## Au(001)/Ta2O5(111) (B-type pentoxide type)
ML-r²SCAN+rVV10 with HSE06 band edges results
electron barrier: 1.5 eV

## Ta(110) on SnO2(110) (rutile structure)
ML-r²SCAN+rVV10 with HSE06 band edges results
electron barrier: -0.5 eV

## AgMg(110)/KBr(110) (rock salt type)
ML-r²SCAN+rVV10 with HSE06 band edges results
electron barrier: 1.8 eV

## Hf(0001)/Si3N4(0001) (β-silicon nitride structure)
ML-r²SCAN+rVV10 with HSE06 band edges results
electron barrier: 3.3 eV

## Cd(0001)/LiGaO2(100) (β-NaFeO2 type)
ML-r²SCAN+rVV10 with HSE06 band edges results
electron barrier: 1.7 eV

## Ti(0001)/TiO2(110) (rutile structure)
ML-r²SCAN+rVV10 with HSE06 band edges results
electron barrier: 0.3 eV

## Au(001)/LiF(001) (rock salt type)
ML-r²SCAN+rVV10 with HSE06 band edges results
electron barrier: 6.5 eV

## Ir(001)/BeO(10−10) (wurtzite type)
ML-r²SCAN+rVV10 with HSE06 band edges results
electron barrier: 5.9 eV

## Mo(110)/ThO2(111) (fluorite type)
ML-r²SCAN+rVV10 with HSE06 band edges results
electron barrier: 1.9 eV

## Ir(001) on KBr(110) (rock salt structure)
ML-r²SCAN+rVV10 with HSE06 band edges results
electron barrier: 2.5 eV

## CuZn(110)/NaTaO3(010) (orthorhombic perovskite type)
ML-r²SCAN+rVV10 with HSE06 band edges results
electron barrier: 0.6 eV

## Cu(111)/La2SiO5(100) (X1 oxyorthosilicate type)
ML-r²SCAN+rVV10 with HSE06 band edges results
electron barrier: 2.9 eV